# Properties predicted by machine learning for real and hypothetical materials

ML-r2SCAN+rVV10 with HSE06 band edges predicts that the cubic BaS(100)/cubic ScPtSb(110) interface has a valence offset (film less substrate) of -2.81 eV.

ML-r2SCAN+rVV10 with HSE06 band edges gives the cubic SrTiO₃(110)/tetragonal SnO₂(110) interface a valence offset (film less substrate) of 0.56 eV.

ML-r2SCAN+rVV10 with HSE06 band edges predicts that the orthorhombic RuP₂(010)/trigonal CaMg₂Sb₂(0001) interface has a valence offset (film less substrate) of -0.79 eV.

ML-r2SCAN+rVV10 with HSE06 band edges gives the rhombohedral KYS₂(0001)/trigonal CaMg₂As₂(0001) interface a valence offset (film less substrate) of 0.15 eV.

ML-r2SCAN+rVV10 with HSE06 band edges gives I41/amd YPO4(100) on R-3m Ba3As2O8(0001) a valence offset (film less substrate) of -0.63 eV.

ML-r2SCAN+rVV10 with HSE06 band edges predicts that the hexagonal YCuO₂(101̄0)/triclinic Ca₂V₂O₇(101) interface has a valence offset (film less substrate) of 2.32 eV.

ML-r2SCAN+rVV10 with HSE06 band edges gives the orthorhombic Sc₂Se₃(001)/rhombohedral RbNdS₂(0001) interface (remark: 4f levels left out) a valence offset (film less substrate) of -0.66 eV.

ML-r2SCAN+rVV10 with HSE06 band edges gives the rhombohedral RbErS₂(0001)/cubic PbSe(110) interface (remark: 4f levels left out) a valence offset (film less substrate) of 0.64 eV.

ML-r2SCAN+rVV10 with HSE06 band edges gives Pnma YF3(010) on I4/mmm Ba2ZrO4(001) a valence offset (film less substrate) of -4.73 eV.

ML-r2SCAN+rVV10 with HSE06 band edges predicts that the tetragonal K₂MgH₄(001)/trigonal Ge₂As₂Te₅(0001) interface has a valence offset (film less substrate) of -0.28 eV.

ML-r2SCAN+rVV10 with HSE06 band edges predicts that the hexagonal BeO(101̄0)/tetragonal InGaP₂(001) [zincblende (100)] interface has a valence offset (film less substrate) of -3.94 eV.

ML-r2SCAN+rVV10 with HSE06 band edges predicts that the B1 KI(110)/cubic Ge(111) interface has a valence offset (film less substrate) of -2.78 eV.

ML-r2SCAN+rVV10 with HSE06 band edges gives Fm-3m Na2S(111) on C2/m As2Te3(001) a valence offset (film less substrate) of -0.88 eV.

ML-r2SCAN+rVV10 with HSE06 band edges gives the TiO₂(110) (P4₂/mnm)/rhombohedral CaCN₂(011̄2) interface a valence offset (film less substrate) of -1.47 eV.

ML-r2SCAN+rVV10 with HSE06 band edges gives the tetragonal GeO₂(100)/cubic RbCaF₃(100) interface a valence offset (film less substrate) of 1.16 eV.

ML-r2SCAN+rVV10 with HSE06 band edges gives the hexagonal InN(0001)B/orthorhombic La₄O₄Se₃(110) interface a valence offset (film less substrate) of -0.21 eV.

ML-r2SCAN+rVV10 with HSE06 band edges predicts that the rhombohedral AlF₃(101̄4)/half-Heusler YPtSb(110) interface has a valence offset (film less substrate) of -7.25 eV.

ML-r2SCAN+rVV10 with HSE06 band edges predicts that the hexagonal WSe₂(0001)/pyrite-type RuTe₂(110) interface has a valence offset (film less substrate) of 0.32 eV.

ML-r2SCAN+rVV10 with HSE06 band edges gives the cubic SrN₂O₆(111)/rhombohedral AlF₃(112̄0) interface a valence offset (film less substrate) of 2.64 eV.

ML-r2SCAN+rVV10 with HSE06 band edges gives P63mc AlN(0001)A on Fd-3m C(111) a valence offset (film less substrate) of -0.93 eV.

ML-r2SCAN+rVV10 with HSE06 band edges gives Pm-3m TlBr(110) on P-4m2 Ga2AsP(100) [zincblende (110)], fit 4 a valence offset (film less substrate) of -1.49 eV.

ML-r2SCAN+rVV10 with HSE06 band edges gives the trigonal CaSb₂O₆(101̄2)/TiO₂(100) (P4₂/mnm) interface, fit 2 a valence offset (film less substrate) of -0.88 eV.

ML-r2SCAN+rVV10 with HSE06 band edges gives R-3m RbNdSe2(0001) on P4mm BaTiO3(100) (remark: 4f levels left out) a valence offset (film less substrate) of 3.14 eV.

ML-r2SCAN+rVV10 with HSE06 band edges predicts that P-3m1 BaMg2Sb2(0001) on I-42m Cu2ZnGeS4(110), fit 2 has a valence offset (film less substrate) of 0.83 eV.

ML-r2SCAN+rVV10 with HSE06 band edges predicts that the rhombohedral SrCN₂(011̄2)/ilmenite-type CaSnO₃(0001) interface has a valence offset (film less substrate) of 1.82 eV.

ML-r2SCAN+rVV10 with HSE06 band edges gives C2/m As2Te3(100) on I-4 ZnGa2S4(100) a valence offset (film less substrate) of 2.62 eV.

ML-r2SCAN+rVV10 with HSE06 band edges predicts that the hexagonal Na₃Sb(0001)/chalcopyrite CaGeN₂(110) interface has a valence offset (film less substrate) of 1.25 eV.

ML-r2SCAN+rVV10 with HSE06 band edges predicts that the cubic CaF₂(110)/cubic AlP(110) interface has a valence offset (film less substrate) of -5.62 eV.

ML-r2SCAN+rVV10 with HSE06 band edges predicts that the rhombohedral ZnGeO₃(0001)/TiO₂(100) (P4₂/mnm) interface has a valence offset (film less substrate) of 1.31 eV.

ML-r2SCAN+rVV10 with HSE06 band edges gives R-3m Ba2PCl(10-14) on Cmcm SnSe(010) a valence offset (film less substrate) of -0.44 eV.

ML-r2SCAN+rVV10 with HSE06 band edges gives the cubic CsPbCl₃(110)/monoclinic TaON(111) interface a valence offset (film less substrate) of 1.48 eV.

ML-r2SCAN+rVV10 with HSE06 band edges gives C2/c BiO2(100) on P42/mnm Bi2MgO6(100) a valence offset (film less substrate) of 0.78 eV.